YOF (0001)/Re (0001) interface
functional: ML-r2SCAN+rVV10 with HSE06 band edges
electron barrier: 2.97 eV